Approximate values from a learned model for materials that may not exist (not simulated directly)

amorphous Zn0.9Ta0.1O0.7N0.3/4H-SiC; ML-r²SCAN with hybrid band edges (remark: a learned potential made the glass; this method failed a lab check); electron tunneling barrier: -1.6 eV
amorphous HfO2 on monolayer WSe2; ML-r²SCAN with hybrid band edges (remark: a learned potential made the glass; this method failed a lab check); electron tunneling barrier: 1.5 eV
amorphous La0.6Al0.4O1.5/InGaSb2; ML-r²SCAN with hybrid band edges (remark: a learned potential made the glass; this method failed a lab check); electron tunneling barrier: 3.1 eV
amorphous Al0.5Si0.5Se0.7N0.7/SiGe; ML-r²SCAN with hybrid band edges (remark: a learned potential made the glass; this method failed a lab check); electron tunneling barrier: 1.7 eV
amorphous Ga0.9Ho0.1O0.91N0.39/monolayer MoS2; ML-r²SCAN with hybrid band edges (remark: a learned potential made the glass; this method failed a lab check; 4f levels left out); electron tunneling barrier: 0.6 eV
amorphous Ho2Ti2O7/Si; ML-r²SCAN with hybrid band edges (remark: a learned potential made the glass; this method failed a lab check; 4f levels left out); electron tunneling barrier: 0.8 eV
amorphous Zr0.9Ca0.1O1.9/GaN; ML-r²SCAN with hybrid band edges (remark: a learned potential made the glass; this method failed a lab check); electron tunneling barrier: 1.4 eV
amorphous In0.8Tm0.2O1.5/GaN; ML-r²SCAN with hybrid band edges (remark: a learned potential made the glass; this method failed a lab check; 4f levels left out); electron tunneling barrier: -1.3 eV
amorphous B0.3Al0.7N/4H-SiC; ML-r²SCAN with hybrid band edges (remark: a learned potential made the glass; this method failed a lab check); electron tunneling barrier: 0.8 eV
amorphous Sc2O3 on InGaP2; ML-r²SCAN with hybrid band edges (remark: a learned potential made the glass; this method failed a lab check); electron tunneling barrier: 1.9 eV
amorphous Ta0.9Tm0.1O2.4/GaSb; ML-r²SCAN with hybrid band edges (remark: a learned potential made the glass; this method failed a lab check; 4f levels left out); electron tunneling barrier: 1.4 eV
amorphous Al0.5Si0.5O0.39N0.91/monolayer MoS2; ML-r²SCAN with hybrid band edges (remark: a learned potential made the glass; this method failed a lab check); electron tunneling barrier: 1.9 eV
amorphous Si0.2Zr0.8O2/monolayer WS2; ML-r²SCAN with hybrid band edges (remark: a learned potential made the glass; this method failed a lab check); electron tunneling barrier: 1.5 eV
amorphous Zr0.8Er0.2O1.9 on GaN; ML-r²SCAN with hybrid band edges (remark: a learned potential made the glass; this method failed a lab check; 4f levels left out); electron tunneling barrier: 1.4 eV
amorphous Al0.5Ti0.5O1.5N0.17/SiGe; ML-r²SCAN with hybrid band edges (remark: a learned potential made the glass; this method failed a lab check); electron tunneling barrier: 0.7 eV
amorphous Ta0.9Hf0.1O1.49N0.64 on GaN; ML-r²SCAN with hybrid band edges (remark: a learned potential made the glass; this method failed a lab check); electron tunneling barrier: 0.6 eV
amorphous Tm0.7Zr0.3O1.65/GaN; ML-r²SCAN with hybrid band edges (remark: a learned potential made the glass; this method failed a lab check; 4f levels left out); electron tunneling barrier: 1.5 eV
amorphous In0.9Hf0.1O1.55/Ga2AsP; ML-r²SCAN with hybrid band edges (remark: a learned potential made the glass; this method failed a lab check); electron tunneling barrier: -1.4 eV
amorphous Sc0.6Ti0.4O1.46N0.16/GaSb; ML-r²SCAN with hybrid band edges (remark: a learned potential made the glass; this method failed a lab check); electron tunneling barrier: 1.3 eV
amorphous Sc0.8Sm0.2O0.91N0.39/monolayer WS2; ML-r²SCAN with hybrid band edges (remark: a learned potential made the glass; this method failed a lab check; 4f levels left out); electron tunneling barrier: 2.3 eV
amorphous Al0.7Nd0.3O1.5/4H-SiC; ML-r²SCAN with hybrid band edges (remark: a learned potential made the glass; this method failed a lab check; 4f levels left out); electron tunneling barrier: 0.9 eV
amorphous Ti0.7Sc0.3O1.13N0.48/monolayer MoS2; ML-r²SCAN with hybrid band edges (remark: a learned potential made the glass; this method failed a lab check); electron tunneling barrier: 0.7 eV
amorphous Al0.5Zr0.5O1.27N0.32/InSb; ML-r²SCAN with hybrid band edges (remark: a learned potential made the glass; this method failed a lab check); electron tunneling barrier: 2.6 eV
amorphous HfN0.52O1.22/monolayer MoTe2; ML-r²SCAN with hybrid band edges (remark: a learned potential made the glass; this method failed a lab check); electron tunneling barrier: 1.4 eV
amorphous B0.6Lu0.4O1.5 on GaN; ML-r²SCAN with hybrid band edges (remark: a learned potential made the glass; this method failed a lab check); electron tunneling barrier: 3.1 eV
amorphous YP0.39O0.91/4H-SiC; ML-r²SCAN with hybrid band edges (remark: a learned potential made the glass; this method failed a lab check); electron tunneling barrier: -0.2 eV
amorphous Dy0.7La0.3O1.5/GaN; ML-r²SCAN with hybrid band edges (remark: a learned potential made the glass; this method failed a lab check; 4f levels left out); electron tunneling barrier: 1.5 eV
amorphous Zn2Ta2O7/monolayer WS2; ML-r²SCAN with hybrid band edges (remark: a learned potential made the glass; this method failed a lab check); electron tunneling barrier: 1.3 eV
amorphous Tm0.8Nd0.2O1.5/InP; ML-r²SCAN with hybrid band edges (remark: a learned potential made the glass; this method failed a lab check; 4f levels left out); electron tunneling barrier: 2.4 eV
amorphous Nb0.7Al0.3O2.2/Ga2AsP; ML-r²SCAN with hybrid band edges (remark: a learned potential made the glass; this method failed a lab check); electron tunneling barrier: 0.4 eV
amorphous Ta0.7Ge0.3O2.35/GaN; ML-r²SCAN with hybrid band edges (remark: a learned potential made the glass; this method failed a lab check); electron tunneling barrier: 1.5 eV
amorphous CaZrO3/Ge; ML-r²SCAN with hybrid band edges (remark: a learned potential made the glass; this method failed a lab check); electron tunneling barrier: 2.6 eV